Machine-learning estimates, not calculations

1. Pm-3m NdHg(100) on Fm-3m GdSb(100): surrogate r2SCAN+rVV10 work of separation 1.9 J/m²
2. tetragonal MnPd(101)/monoclinic HgCdO2(100) junction: surrogate r2SCAN+rVV10 (remark: this method failed a lab check: work of separation) work of separation 1.9 J/m²
3. cubic TiRu(110)/orthorhombic V2C(110) junction: surrogate r2SCAN+rVV10 work of separation 4.5 J/m²
4. orthorhombic NiB(010)/tetragonal SnO2(110) junction: surrogate r2SCAN+rVV10 (remark: this method failed a lab check: work of separation) work of separation 1.3 J/m²
5. cubic TmAu(100)/tetragonal RuO2(100) junction: surrogate r2SCAN+rVV10 work of separation 4.6 J/m²
6. R-3 CaSnO3(0001) on P63/mmc MoSe2(0001): surrogate r2SCAN+rVV10 work of separation 0.4 J/m²
7. cubic CdSe(111)A/hexagonal CaAgAs(10-10) junction: surrogate r2SCAN+rVV10 work of separation 1.2 J/m²
8. P63/mmc AlTi4N3(0001) on Pca21 HfO2(100): surrogate r2SCAN+rVV10 (remark: this method failed a lab check: work of separation) work of separation 2.9 J/m²
9. cubic PtAl(110)/orthorhombic Cr3C2(100) junction: surrogate r2SCAN+rVV10 work of separation 3.5 J/m²
10. P63/mmc Nb4AlC3(0001) on C2/m TaTe2(20-1): surrogate r2SCAN+rVV10 work of separation 1.8 J/m²
11. cubic VIr3(110)/hexagonal La(0001) junction: surrogate r2SCAN+rVV10 work of separation 4.4 J/m²
12. monoclinic Pd7Se2(001)/rhombohedral NdAlO3(01-12) junction: surrogate r2SCAN+rVV10 (remark: this method failed a lab check: work of separation) work of separation 1.8 J/m²
13. cubic GaSb(110)/cubic La2Hf2O7(110) junction: surrogate r2SCAN+rVV10 work of separation 0.5 J/m²
14. cubic Ta(110)/orthorhombic FeP2(010) junction: surrogate r2SCAN+rVV10 (remark: this method failed a lab check: work of separation) work of separation 4.2 J/m²
15. cubic LaMg3(100)/monoclinic Ca3V2O8(100) junction: surrogate r2SCAN+rVV10 (remark: this method failed a lab check: work of separation) work of separation 1.2 J/m²
16. tetragonal Pt2Si(100)/rhombohedral KDyS2(10-14) junction: surrogate r2SCAN+rVV10 (remark: this method failed a lab check: work of separation) work of separation 1.1 J/m²
17. R-3m Bi(0001) on P63/mmc Ru(0001): surrogate r2SCAN+rVV10 work of separation 1.6 J/m²
18. Pt(001) on LaGaO3(100) (orthorhombic perovskite structure): surrogate r2SCAN+rVV10 (remark: this method failed a lab check: a work of adhesion's change between two substrates) work of separation 1.8 J/m²
19. cubic ScPt(111)/rhombohedral Sr3V2O8(0001) junction: surrogate r2SCAN+rVV10 (remark: this method failed a lab check: work of separation) work of separation 1.3 J/m²
20. cubic ScPd3(111)/monoclinic ScAl3N4(010) [wurtzite (11-20)] junction: surrogate r2SCAN+rVV10 (remark: this method failed a lab check: work of separation) work of separation 2.1 J/m²
21. cubic Ag(111)/cubic Nb3Ge(110) junction: surrogate r2SCAN+rVV10 work of separation 2.7 J/m²
22. rhombohedral NaInS2(10-14)/cubic MnSe(100) junction: surrogate r2SCAN+rVV10 work of separation 1 J/m²
23. orthorhombic TiGe2(010)/cubic ThN(111) junction: surrogate r2SCAN+rVV10 work of separation 2.7 J/m²
24. orthorhombic Y3Ge5(001)/tetragonal PrOCl(001) junction: surrogate r2SCAN+rVV10 (remark: this method failed a lab check: work of separation) work of separation 0.5 J/m²